{"formula": "Ba₃V₂O₃S₄(112̄0) slab", "sg": "P6₃", "case": "from the bulk band edges", "xc": "ML-r²SCAN", "valence band maximum below the vacuum level [eV]": 2.85}
{"formula": "Nb(100)/ML Sb₂Te₃", "xc": "ML-r2SCAN+rVV10 with HSE06 band edges", "remark": "this method failed a lab check", "φ_Bn [eV]": -0.05}
{"formula": "a-Al₀.₆₅Y₀.₃₅O₁.₂₄₅N₀.₁₇", "xc": "ML-r2SCAN with HSE06's shift", "remark": "a learned potential made the glass; this method failed a lab check", "estimated Tauc gap energy E_T [eV]": 4.81}
{"formula": "ScTaN", "sg": "Ima2", "xc": "ML-r²SCAN", "formation energy from the elements [eV atom⁻¹]": -1.29}
{"formula": "WHg6Al", "sg": "P4/mmm", "case": "(111) surface", "xc": "ML-PBEsol", "workfunction [eV]": 4.22}
{"formula": "Ga₂AsP", "sg": "R3m", "case": "As–Ga exchange defect, charge: 0", "xc": "ML-r2SCAN+rVV10", "energy cost of swapping two nearby atoms [eV]": 2.79}
{"formula": "a-Ge₂₀Si₁₃Se₆₇", "xc": "ML-HSE06", "remark": "a learned potential made the glass", "estimated electronic band gap ignoring tail states [eV]": 2.42}
{"formula": "junction between β-AlInₓGa₁₋ₓO₃ (x = 0.5) and β-(AlₓIn₁₋ₓ)₂O₃ (x = 0.75) grown on β-Al₀.₇₅In₀.₂₅GaO₃(010)", "xc": "an ML model of a dielectric-dependent hybrid + SOC", "remark": "this method failed a lab check", "valence band step from the second layer to the first layer [eV]": 0.19}
{"formula": "ScPd₃ contact to AlN(101̄0)", "xc": "ML-r2SCAN with HSE06 band edges", "remark": "this method failed a lab check", "φ_Bn [eV]": 2.67}
{"formula": "amorphous As34Ge29Se27Te10", "xc": "ML-r2SCAN+D3", "remark": "a learned potential made the glass", "ΔE_f [eV atom⁻¹]": 0.00}
{"formula": "W2SeS3", "sg": "Pm", "case": "interstitial H", "xc": "ML-HSE06", "remark": "further charges may be stable", "(+1/0) CTL above the VBM [eV]": 1.15}
{"formula": "a-Ga₃₀P₄₄Se₂₆", "xc": "ML-r2SCAN with HSE06's shift", "remark": "a learned potential made the glass; this method failed a lab check", "estimated Tauc gap energy E_T [eV]": 1.76}
{"formula": "Hf₆CuTe₂", "sg": "P6̄2m", "xc": "ML-r²SCAN", "orientation-averaged linear expansion coefficient α(300 K) [ppm/°C]": 9.1}
{"formula": "Bi(0001)/ML α-In₂Se₃ (octahedral In down)", "xc": "ML-r2SCAN+rVV10", "unrelaxed W_sep [J/m²]": 0.35}
{"formula": "a-Ge₂₃Si₁₄As₂₇Te₂₉Se₇", "xc": "ML-r2SCAN+D3", "remark": "a learned potential made the glass", "ΔE_f [eV atom⁻¹]": 0.04}
{"formula": "Sc₂SiCSe(101̄2) slab", "sg": "P6₃/mmc", "xc": "ML-r²SCAN", "E_surf [J/m²]": 1.16}
{"formula": "Y₁₂Ge₁₂PtRh₂", "sg": "Immm", "xc": "ML-r²SCAN", "bulk modulus K [GPa]": 92}
{"formula": "a-Si₁₀C₆₁N₈H₂₁ (at.%, 2.643 g/cc)", "xc": "ML-r2SCAN+rVV10", "remark": "a learned potential made the glass", "energy of formation [eV atom⁻¹]": 0.21}
{"formula": "amorphous 77.3SiO₂·10.5La₂O₃·12.2MgO", "xc": "ML-r2SCAN+rVV10", "remark": "a learned potential made the glass", "Young modulus [GPa]": 72}
{"formula": "magnesium selenate (MgSeO₄)", "sg": "Cmcm", "xc": "ML-r²SCAN", "estimated band gap [eV]": 4.01}
{"formula": "InP", "sg": "F-43m", "case": "(110) surface", "xc": "ML-RPBE", "E_ads(C) from RPBE [eV]": 4.13}
{"formula": "Y₂PtO", "sg": "Cmcm", "xc": "ML-r2SCAN+rVV10", "estimated band gap [eV]": 0.00}
{"formula": "Na3Li7VN4O9", "sg": "P-421m", "xc": "ML-r2SCANh", "remark": "without LO-TO splitting", "highest-frequency Γ mode without LO–TO splitting [1/cm]": 1534}
{"formula": "Cu₃TeS₄", "sg": "Pmn2₁", "xc": "ML-r²SCAN", "remark": "without LO-TO splitting", "highest-frequency Γ mode without LO–TO splitting [1/cm]": 331}